Rough figures, taken from calculations and perturbed at random.

The metastable E_CBM - E(3+/2+) obtained with approximate HSE06 hybrid DFT for a pair made of substitutional phosphorus on the silicon site and substitutional nitrogen on the oxygen site in hafnon (HfSiO4) is about 7.0 eV.
For the ΔE_seg (InP bulk → interface) of Al substituting for Ga or In at the In0.5Ga0.5As/InP(001) interface (1.43×10¹⁴ per cm²), approximate r2SCAN meta-GGA yields about -0.03 eV.
As for a pair made of substitutional zirconium on the aluminum site and substitutional yttrium on the aluminum site in corundum (Al2O3), the E(0/−) - E_VBM with approximate HSE06 hybrid DFT comes out at about 7.2 eV.
In the approximate HSE06 hybrid DFT description of a pair made of substitutional oxygen on the arsenic site and substitutional oxygen on the arsenic site in ZB GaAs (remark: the host may rearrange around O_As–O_As(0)), the complex binding energy for neutral defects (positive if bound) is about 1.45 eV.
Approximate r2SCAN (VASP, relaxed) | P for Si in plane 2 (site 4, with 1 Ni and 4 Si as neighbours) at a contact of amorphous Ni0.50Si0.50 on Si, sample 2 | E_seg relative to the bulk | -0.70 eV
Note on Si migration by the vacancy mechanism in TiO2 (P42/mnm, rutile, on Ti's site, paired with a vacancy of Ti, charge -4): three-dimensional migration energy with approximate r2SCAN meta-GGA is about 1.51 eV.
Using approximate r2SCAN+rVV10 with HSE06 band edges, we find that the conduction-band offset (WS2 minus SrBi2Ta2O9) for WS2(0001)/SrBi2Ta2O9(110) is -0.21 eV.
Evaluating the complex binding energy for N(O)²⁺ + Zn(Ga)⁰ -> (N(O)-Zn(Ga))²⁺ (positive if bound) for a pair made of substitutional zinc on the gallium site and substitutional nitrogen on the oxygen site in β-Ga2O3 with approximate HSE06 hybrid DFT gives about 1.39 eV.
